Sc16Ge2Sb6Pt7 (space group P3m1, trigonal); ML-r2SCAN; maximum Drude plasma frequency: 1.87 eV